Estimated by a model fitted to DFT

{"formula": "monoclinic HfO2", "sg": "P21/c", "case": "substitutional iron on the hafnium sublattice next to interstitial hydrogen", "xc": "ML-estimated HSE06", "binding energy of the complex formed via Fe_Hf(-1) + H_i(+1) → Fe_Hf–H_i(0) [eV]": 0.56}
{"formula": "alpha-Al2O3", "sg": "R-3c", "case": "vacancy of O next to interstitial Mn", "xc": "ML-estimated HSE06", "defect-pair binding energy for v_O(+2) + Mn_i(+4) → v_O–Mn_i(+6) [eV]": -2.27}